Estimates, from a fitted model

The ML-estimated high-frequency dielectric constant characteristic of Rb5Ni3F11 is 2.19.